crystal  symmetry  method  result
Mg2Hf3N  R3m  ML-r²SCAN  mean linear CTE at 300 K 9.2 ppm/K
CaWO4  I41/a  ML-r²SCAN  mean linear CTE at 300 K 12.6 ppm/K
FeNiAlSi2  I4mm  ML-r2SCAN, quasi-harmonic to first order  α_V/3 at 300 K (r2SCAN) 9.7 ppm/K
CaNb2O6  P42/mnm  ML-r²SCAN  mean linear CTE at 300 K 7.0 ppm/K
Ba2CaTeO6  R-3  ML-r²SCAN  mean linear CTE at 300 K 10.0 ppm/K
BaLuHO2  P3_221  ML-r2SCAN, quasi-harmonic to first order  α_V/3 at 300 K (r2SCAN) 10.2 ppm/K
ZrSnGe  I4_1/amd  ML-r2SCAN, quasi-harmonic to first order  α_V/3 at 300 K (r2SCAN) 11.7 ppm/K
Ag2Y3AsS4  R-3m  ML-r2SCAN+rVV10, quasi-harmonic to first order  α_V/3 at 300 K (r2SCAN) 14.1 ppm/K
Zr6FeGa2  P-62m  ML-r2SCAN, quasi-harmonic to first order  α_V/3 at 300 K (r2SCAN) 9.3 ppm/K
Zr4InC2  R-3m  ML-r2SCAN, quasi-harmonic to first order  α_V/3 at 300 K (r2SCAN) 6.8 ppm/K
YSc2Si3  R3m  ML-r²SCAN  mean linear CTE at 300 K 9.9 ppm/K
Th2Ir2In  Cmmm  ML-r2SCAN, quasi-harmonic to first order  α_V/3 at 300 K (r2SCAN) 9.7 ppm/K
MnBe2O4  Fd-3m  ML-r2SCAN+U  mean linear CTE at 300 K 5.0 ppm/K
CuTe  P6_3/mmc  ML-r2SCAN, quasi-harmonic to first order  α_V/3 at 300 K (r2SCAN) 18.0 ppm/K
Ba6Sr2La3AlBi4O24  C2/m  ML-r²SCAN  mean linear CTE at 300 K 9.6 ppm/K
Be2C4Se3SN4  P-1  ML-r2SCAN, quasi-harmonic to first order  α_V/3 at 300 K (r2SCAN) 18.4 ppm/K
Fe3Ir  I4_1/amd  ML-r2SCAN, quasi-harmonic to first order  α_V/3 at 300 K (r2SCAN) 9.1 ppm/K
Sc5Zn2Bi  I4/mcm  ML-r2SCAN, quasi-harmonic to first order  α_V/3 at 300 K (r2SCAN) 13.2 ppm/K
KBa4SiS4  Pban  ML-r2SCAN+rVV10, quasi-harmonic to first order  α_V/3 at 300 K (r2SCAN) 15.6 ppm/K
Ti4In2Pd3C3  Pmm2  ML-r2SCAN, quasi-harmonic to first order  α_V/3 at 300 K (r2SCAN) 9.4 ppm/K
perovskite YScO3  -  ML-r²SCAN  mean linear CTE at 300 K 7.6 ppm/K
MgZr6MoN8  Fm-3m  ML-r²SCAN  mean linear CTE at 300 K 7.3 ppm/K
Mg2HgTe3  P3_1  ML-r2SCAN+rVV10, quasi-harmonic to first order  α_V/3 at 300 K (r2SCAN) 5.0 ppm/K
Y8SnMo3Ru12  R-3m  ML-r²SCAN  mean linear CTE at 300 K 7.8 ppm/K
HgS  P2/c  ML-r²SCAN  mean linear CTE at 300 K 18.8 ppm/K
Zr7N10  P3_121  ML-r²SCAN  mean linear CTE at 300 K 8.0 ppm/K
Ba3TiB6CO16  P-1  ML-r²SCAN  mean linear CTE at 300 K 8.7 ppm/K
TaNb7Mo5W  P3  ML-r2SCAN, quasi-harmonic to first order  α_V/3 at 300 K (r2SCAN) 6.0 ppm/K
CrMn2C  P2_1/m  ML-r2SCAN, quasi-harmonic to first order  α_V/3 at 300 K (r2SCAN) 11.0 ppm/K
TiMo3As8  P21/m  ML-r2SCAN, quasi-harmonic to first order  α_V/3 at 300 K (r2SCAN) 8.5 ppm/K
Mg4In3Bi2Au  F222  ML-r²SCAN  mean linear CTE at 300 K 19.1 ppm/K
C6H8NO3P  P2_1  ML-r2SCAN, quasi-harmonic to first order  α_V/3 at 300 K (r2SCAN) 21.8 ppm/K